A fitted model's guesses for real and hypothetical materials

Calculations on the (10-10) face of hexagonal Sc2HfBO2 (space group P6_3/mmc, No. 194) with ML-r2SCAN yield a surface formation energy of 1.49 J/m2.
Calculations on the (11-20) face of trigonal BaLa2Te4 (space group P3m1, No. 156) with ML-r2SCAN+rVV10 yield a surface formation energy of 0.65 J/m2.
Calculations on the (10-1) face of triclinic Rb6Pb5InI18 (space group P1, No. 1) with ML-r2SCAN+rVV10 yield a surface formation energy of 0.20 J/m2.
With ML-PBEsol, we obtain for the (001) surface of Zr4SiPS2 (space group I4/mmm) a surface formation energy of 0.54 J/m2.
Calculations on the (001) face of triclinic C8H23AgN2O5 (space group P-1, No. 2) with ML-r2SCAN+rVV10 yield a surface formation energy of 0.18 J/m2.
With ML-r2SCAN+rVV10, we obtain for the (111) face of orthorhombic Ta26Co13Mo6Ru3 (space group Amm2, No. 38) a surface formation energy of 3.23 J/m2.
Calculations on the (01-18) face of rhombohedral Y4Ru9Ge5 (space group R-3m, No. 166) with ML-r2SCAN yield a surface formation energy of 1.73 J/m2.
Calculations on the (010) face of monoclinic Zr8C4N3 (space group C2/m, No. 12) with ML-r2SCAN yield a surface formation energy of 1.70 J/m2.
Calculations on the (0001) surface of Ho5Sb3 (space group P63/mcm) with ML-r2SCAN+rVV10 yield a surface formation energy of 1.17 J/m2.
Calculations on the (010) face of orthorhombic Y2Te7 (space group Cmcm, No. 63) with ML-r2SCAN+rVV10 yield a surface formation energy of 0.15 J/m2.
Calculations on the (001) face of orthorhombic NaCoTiO4 (space group Pmmn, No. 59) with ML-r2SCAN yield a surface formation energy of 0.64 J/m2.
With ML-r2SCAN, we obtain for the (210) face of cubic RuNi (space group Pm-3m, No. 221) a surface formation energy of 2.52 J/m2.
With ML-r2SCAN+rVV10, we obtain for the (010) face of monoclinic CsKHgGeTe4 (space group C2/c, No. 15) a surface formation energy of 0.23 J/m2.
Calculations on the (010) face of monoclinic MgLaAlTiO6 (space group Pc, No. 7) with ML-r2SCAN+U yield a surface formation energy of 1.45 J/m2.
Calculations on the (10-14) face of rhombohedral Hf3W4C7 (space group R-3m, No. 166) with ML-r2SCAN yield a surface formation energy of 3.03 J/m2.
With ML-r2SCAN, we obtain for the (010) surface of Mo9O26 (space group P2/c) a surface formation energy of 0.49 J/m2.
With ML-r2SCAN, we obtain for the (110) face of orthorhombic MgAl2HfN4 (space group Pmc2_1, No. 26) a surface formation energy of 1.88 J/m2.
Calculations on the (10-12) face of hexagonal ZrTi2C (space group P6_3/mmc, No. 194) with ML-r2SCAN yield a surface formation energy of 2.04 J/m2.
With ML-r2SCAN, we obtain for the (001) face of monoclinic Ba3Sr2Ge2N6 (space group C2/m, No. 12) a surface formation energy of 0.70 J/m2.
With ML-r2SCAN+rVV10, we obtain for the (110) face of orthorhombic BaLiSeS2 (space group Pnma, No. 62) a surface formation energy of 0.47 J/m2.
With ML-r2SCAN, we obtain for the (001) surface of Ba12Al3Tl2Ge9 (space group Pnma) a surface formation energy of 0.48 J/m2.
Calculations on the (10-11) surface of LaNi3Ge2 (space group P63/mmc) with ML-r2SCAN yield a surface formation energy of 1.43 J/m2.
Calculations on the (010) face of orthorhombic ScZr2O (space group Pnna, No. 52) with ML-r2SCAN+rVV10 yield a surface formation energy of 1.83 J/m2.
Calculations on the (110) face of tetragonal LaAgZnGe2 (space group I-4m2, No. 119) with ML-r2SCAN yield a surface formation energy of 0.85 J/m2.